- interface of InxAl1−xSb (x = 0.5625) with In0.875Ga0.125As0.3125P0.6875 on GaSb(001): ML-HSE06 with spin–orbit coupling estimated band gap Eg of In0.875Ga0.125As0.3125P0.6875 0.60 eV